ML-r2SCAN gives barium disilicide (BaSi2) (No. 62) (temperature: 300) a mean lattice thermal conductivity with one isotope of each element at 300 K by the Boltzmann equation in r2SCAN of 1.40 W/(m K).

ML-r2SCAN gives Ba4TiO6 (No. 167) a mean lattice thermal conductivity with one isotope of each element at 300 K by the Boltzmann equation in r2SCAN of 2.09 W/(m K).

ML-r2SCAN predicts that LiAlTiO4 (Imma) (at 300 K) has an isotopically pure lattice thermal conductivity of 10.1 W/(m K).

ML-r2SCAN predicts that Cs2Nd2(PtO3)(TeO3)I4 (P21/m) (temperature: 300) has a mean lattice thermal conductivity with one isotope of each element at 300 K by the Boltzmann equation in r2SCAN of 0.49 W/(m K).

ML-r2SCAN predicts that NaEuAs2O7 (No. 2) (T = 300 K) has an isotopically pure lattice thermal conductivity of 1.41 W/(m K).

ML-r2SCAN gives LaHfSbO6 (No. 11) (temperature: 300) a mean lattice thermal conductivity with one isotope of each element at 300 K by the Boltzmann equation in r2SCAN of 4.8 W/(m K).

ML-r2SCAN predicts that K3GaS3 (P63cm) (at 300 K) has an isotopically pure lattice thermal conductivity of 0.81 W/(m K).

ML-r2SCAN+rVV10 gives Ba3Zr2Te7 (No. 136) (T = 300 K) an isotopically pure lattice thermal conductivity of 0.59 W/(m K).

ML-r2SCAN+U predicts that Ti2FeO4 (Cmmm) (at 300 K) has an isotopically pure lattice thermal conductivity of 13.5 W/(m K).

ML-r2SCAN+rVV10 gives PbSnS2 (Pmc21) a mean lattice thermal conductivity with one isotope of each element at 300 K by the Boltzmann equation in r2SCAN of 1.57 W/(m K).

ML-r2SCAN gives KCaAl2F9 (C2221) (at 300 K) an isotopically pure lattice thermal conductivity of 1.83 W/(m K).

ML-r2SCAN gives In8GaFeSe8S3 (Cc) a mean lattice thermal conductivity with one isotope of each element at 300 K by the Boltzmann equation in r2SCAN of 2.19 W/(m K).

ML-r2SCAN predicts that NaLi2LaAs2 (No. 164) (T = 300 K) has an isotopically pure lattice thermal conductivity of 3.09 W/(m K).

ML-r2SCAN gives Hg2Zn2OF6 (No. 227) (T = 300 K) an isotopically pure lattice thermal conductivity of 2.30 W/(m K).

ML-r2SCAN+rVV10 predicts that Cs3GaSe3 (No. 14) (T = 300 K) has an isotopically pure lattice thermal conductivity of 0.288 W/(m K).

ML-r2SCAN predicts that AgLuS2 (No. 122) has a mean lattice thermal conductivity with one isotope of each element at 300 K by the Boltzmann equation in r2SCAN of 0.72 W/(m K).

ML-r2SCAN predicts that Ca2ThGa2Te4Se5 (No. 5) (T = 300 K) has an isotopically pure lattice thermal conductivity of 0.64 W/(m K).

ML-r2SCAN+U gives Li24Mn7Cr5O36 (No. 1) (T = 300 K) an isotopically pure lattice thermal conductivity of 7.2 W/(m K).

ML-r2SCAN predicts that Ag10Ge3S11 (No. 2) (T = 300 K) has an isotopically pure lattice thermal conductivity of 0.268 W/(m K).

ML-r2SCAN gives PbTe2 (Pa-3) (temperature: 300) a mean lattice thermal conductivity with one isotope of each element at 300 K by the Boltzmann equation in r2SCAN of 0.36 W/(m K).

ML-r2SCAN predicts that Ba3Ca2Sn2Ge3N10 (No. 164) (T = 300 K) has an isotopically pure lattice thermal conductivity of 4.5 W/(m K).

ML-r2SCAN predicts that Na2CeSe3 (C2/m) (at 300 K) has an isotopically pure lattice thermal conductivity of 1.71 W/(m K).

ML-r2SCAN predicts that Be2Ga2O5 (No. 33) (temperature: 300) has a mean lattice thermal conductivity with one isotope of each element at 300 K by the Boltzmann equation in r2SCAN of 7.5 W/(m K).

ML-r2SCAN+rVV10 predicts that Hf3Cu4Ag4Sb2Se13 (Cmcm) (temperature: 300) has a mean lattice thermal conductivity with one isotope of each element at 300 K by the Boltzmann equation in r2SCAN of 0.62 W/(m K).

ML-r2SCAN predicts that gadolinium hafnate (Gd2Hf2O7) (No. 12) (T = 300 K) has an isotopically pure lattice thermal conductivity of 4.8 W/(m K).

ML-r2SCAN predicts that SrPt4P6 (R-3) (temperature: 300) has a mean lattice thermal conductivity with one isotope of each element at 300 K by the Boltzmann equation in r2SCAN of 13.2 W/(m K).

ML-r2SCAN predicts that La7PdTa7MoO32 (No. 1) (T = 300 K) has an isotopically pure lattice thermal conductivity of 2.72 W/(m K).

ML-r2SCAN predicts that RbGeIO6 (P312) (at 300 K) has an isotopically pure lattice thermal conductivity of 6.3 W/(m K).

ML-r2SCAN+rVV10 predicts that Cu2SnCl6 (R-3) (at 300 K) has an isotopically pure lattice thermal conductivity of 1.65 W/(m K).

ML-r2SCAN+rVV10 gives Ag3Au3Ta2Te8 (No. 160) (temperature: 300) a mean lattice thermal conductivity with one isotope of each element at 300 K by the Boltzmann equation in r2SCAN of 1.34 W/(m K).

ML-r2SCAN predicts that Ga2Si2Te3As2Au4O8 (No. 1) has a mean lattice thermal conductivity with one isotope of each element at 300 K by the Boltzmann equation in r2SCAN of 1.29 W/(m K).

ML-r2SCAN+U predicts that Ti2Mn4SO7 (No. 1) (T = 300 K) has an isotopically pure lattice thermal conductivity of 4.1 W/(m K).